Estimates from a network trained on simulations for known or invented materials (not simulated directly).

ML-r²SCAN+U run on SrNi2V2O8 (strontium nickel vanadium oxide) (space group R-3, No. 148) finished: mean electron effective mass = 7.2 m_e
ML-r²SCAN+rVV10 run on C6H16Cu2F4Te2O6Bi2 (space group P21/c) finished: mean electron effective mass = 1.60 m_e